Estimated by a model fitted to DFT

When a Pd(111)/Y-terminated YB<sub>2</sub>(0001) stack is calculated with ML-predicted r2SCAN+rVV10 (remark: this method has passed no lab check, and failed one on pairs that react), the work of separation is 4.4 J/m².

When R-3m Y2C(0001) on P4/mmm FePd(101) is calculated with ML-predicted r2SCAN+rVV10, the work of separation is 3.3 J/m².

We ran ML-predicted r2SCAN+rVV10 on NbO(100) [Pm-3m] on ZrB<sub>2</sub>(10-11) [P6/mmm] and found that its work of separation is 3.9 J/m².

We ran ML-predicted r2SCAN+rVV10 on a Ce(001)/brookite-structured TiO<sub>2</sub>(110) stack (remark: this method failed a lab check: a work of adhesion's change between two substrates) and found that its work of separation is 2.5 J/m².